Estimated by a model fitted to DFT

ML-predicted hybrid DFT (HSE06) predicts that interstitial Cl next to interstitial Fe in wurtzite GaN [P63mc] (remark: shallow levels aren't counted) has an ε(+1/+2) − Ev of 1.62 eV.

estimated hybrid DFT (HSE06) predicts that Cr migration by the vacancy mechanism in SiC [P63mc] (4H, on C's site, paired with a vacancy of C, charge +3) has a migration barrier of 5.72 eV.

estimated hybrid DFT (HSE06) predicts that Be on the Zn site neighboring W on the In site in ZnGaInO4 [P2/m] (chemically ordered alloy) (remark: shallow levels aren't counted) has an Ec − ε(+1/+2) of 0.31 eV.

ML-predicted DFT (r2SCAN) gives vanadium diffusing interstitially in polar orthorhombic HfO2 (net charge 0) a migration barrier of 2.2 eV.